Estimates for ideal, clean interfaces

crystal	theory	remark	work of separation [J/m²]
tetragonal CuAl₂ (101) on monoclinic Sc₂Si₂O₇ (010)	ML-estimated r²SCAN+rVV10	this method failed a lab check: work of separation	1.3
cubic Fe (110) on cubic KBr (100)	ML-estimated r²SCAN+rVV10	this method failed a lab check: work of separation	0.3
hexagonal AuSn (101̄0) on trigonal La₂O₃ (0001)	ML-estimated r²SCAN+rVV10	this method failed a lab check: work of separation	0.6
orthorhombic GeSe (100) on rhombohedral CuAlO₂ (011̄2)	ML-estimated r²SCAN+rVV10	-	0.5
hexagonal AuSn (0001) on trigonal Ta₂C (0001)	ML-estimated r²SCAN+rVV10	-	3.5
cubic Na (110) on tetragonal Pt₂Si (100)	ML-estimated r²SCAN+rVV10	-	2
orthorhombic NiGe (101) on hexagonal BeO (112̄0)	ML-estimated r²SCAN+rVV10	this method failed a lab check: work of separation	0.7
Fm-3m Pt(110) on R-3m RbLaO2(10-14)	ML-estimated r²SCAN+rVV10	this method failed a lab check: work of separation	1.6